Estimates, from a fitted model

For each compound: ML-estimated energy gap [eV]; ML-estimated θ_D [K]; ML-estimated static relative permittivity
Y3CuSnS7 is 2.2 297 14.6
KIn₀.₂W₁.₈O₆ is 3.4 294 22.1
Sr(GaS₂)₂ is 4.0 290 9.1
Ba₃Si₂Ag₁₂Sn₃O₁₉ is 1.9 248 12.6
Sr₂Hf₀.₇Ti₁.₃O₆ is 3.3 494 101
RbSrTeO₃F is 4.2 236 8.8
Sr₂Yb₀.₃Lu₀.₇SO₆ is 3.3 381 11.6
Ce₀.₃Sc₀.₇H₃ is 1.7 565 19.9
Mg₁.₀₀₂Te₀.₉₇Sb₀.₀₀₇P₀.₀₂₁ is 3.2 201 7.9
ZnFBiO₂ is 3.0 291 27.6
Sb₀.₃Bi₀.₇SBr is 1.9 152 49.7
TmAs3H2O10 is 5.1 375 8.3
CsYbGeS4 is 2.3 193 10.0
Na₂GePtSe₄ is 1.5 185 12.7
ZnAgNb0.85V0.15Se4 is 1.5 191 9.8
Y₀.₇₉₆Lu₀.₁₅₉₂Sc₀.₀₃₉₈Eu₀.₀₀₅PO₄ (I4₁/amd, No. 141) is 7.9 540 8.1
NaInCl₄O₁₂ is 6.1 243 6.6
Pd₀.₉₉Pt₀.₀₁O₂ is 0.63 464 17.6
RbMgP is 1.8 302 10.5
La₁.₈Y₀.₂Se₃ is 1.7 241 21.2
Cr6Cu3S10I (Pnma) is 1.1 312 12.9
Cd₀.₄Pb₀.₆As₂O₆ is 3.8 339 14.8
Na₃VO₄ is 3.7 427 6.9
Cs₃Sb₀.₄₉Bi₁.₅₁Cl₉ is 2.9 145 11.2